Machine-learning estimates, not calculations

We ran estimated r²SCAN+rVV10 on a LaRh2(111)/V3S(101) stack and found that its interface separation energy is 2.86 J m⁻². When a lanthanum dihydride (110)/palladium monotelluride (10-10) stack is calculated with estimated r²SCAN+rVV10, the interface separation energy is 2.15 J m⁻². When a Sb2Te2Se(0001)/vanadium pentoxide (001) stack is calculated with estimated r²SCAN+rVV10, the interface separation energy is 0.31 J m⁻². When a NbIr(101)/iridium trifluoride (0001) stack is calculated with estimated r²SCAN+rVV10 (remark: this method failed a lab check: work of separation), the interface separation energy is 3.46 J m⁻². When Fd-3m LuRh2(111) on F-43m CdTe(111)B is calculated with estimated r²SCAN+rVV10 (remark: this method failed a lab check: work of separation), the interface separation energy is 2.16 J m⁻². When I4/mcm Ta2B(101) on Fm-3m TiN(100) is calculated with estimated r²SCAN+rVV10, the interface separation energy is 3.53 J m⁻². When an iron(110)/cadmium telluride (110) stack is calculated with estimated r²SCAN+rVV10 (remark: this method failed a lab check: work of separation), the interface separation energy is 1.46 J m⁻². We ran estimated r²SCAN+rVV10 on Pm-3m ScAl3(111) on F-43m GaAs(110) (remark: this method failed a lab check: work of separation) and found that its interface separation energy is 1.43 J m⁻². We ran estimated r²SCAN+rVV10 on C2/m CuAl(001) on Im-3m Fe(110) and found that its interface separation energy is 3.58 J m⁻². We ran estimated r²SCAN+rVV10 on a Ti6Ge5(010)/zirconium monosilicide (010) stack and found that its interface separation energy is 2.65 J m⁻². When a ceria(111)/silica(101) [P41212] stack is calculated with estimated r²SCAN+rVV10, the interface separation energy is 2.35 J m⁻². When a Nb3B4(001)/dicalcium silicide (100) stack is calculated with estimated r²SCAN+rVV10 (remark: this method failed a lab check: work of separation), the interface separation energy is 2.23 J m⁻². When a Ta3B2(110)/YGe(010) stack is calculated with estimated r²SCAN+rVV10, the interface separation energy is 3.31 J m⁻². We ran estimated r²SCAN+rVV10 on P-6m2 MoC(10-10) on Pnnm FeSe2(010) (remark: this method failed a lab check: work of separation) and found that its interface separation energy is 1.45 J m⁻². We ran estimated r²SCAN+rVV10 on Pm-3m FeRh(100) on Fm-3m Co(100) and found that its interface separation energy is 5.27 J m⁻². When an AuZn(111)/YGe(010) stack is calculated with estimated r²SCAN+rVV10, the interface separation energy is 2.38 J m⁻².